Estimated by a model fitted to DFT

Task: estimate the ML-estimated r²SCAN+rVV10 result for a film of orthorhombic Ir2Si(001) on rhombohedral KBrO3(11-20) (remark: this method failed a lab check: work of separation).
Answer: work of separation 1.36 J/m²

Q: What does ML-estimated r²SCAN+rVV10 give for a film of cubic Rb2O(111) on rhombohedral InSe(0001)?
A: The work of separation is 0.31 J/m².